Rough figures, taken from calculations and perturbed at random

We ran approximate HSE06 hybrid DFT on B on Mg's site next to B on Mg's site in MgO (Fm-3m) and found that its binding energy (positive if they attract) (B_Mg(+1) + B_Mg(+1) → B_Mg–B_Mg(+2)) is 0.63 eV.
We ran approximate HSE06 hybrid DFT on the Ti(Hf)-O(i) complex in o-HfO2 (Pca2_1) and found that its binding energy (positive if they attract) (between neutral defects) is 0.68 eV.
When the Al(C)-H(i) complex in diamond (C) is calculated with approximate HSE06 hybrid DFT, the binding energy (positive if they attract) (Fermi level at mid-gap) is 1.07 eV.
We ran approximate HSE06 hybrid DFT on Fe on Ga's site next to interstitial N in wurtzite GaN (P63mc) and found that its binding energy (positive if they attract) (Fermi level at mid-gap) is 0.73 eV.